Sn3SiO8 (I-42m); ML-DFT (LDA); εs: 13.0
Sr4Hf9Mg2O24 (#12); ML-DFT (r2SCAN); εs: 15.5
ZrWO2N2 (P21); ML-DFT (r2SCAN); εs: 27.6
K2ZnSnSe4 (#121); ML-HSEsol; εs: 8.7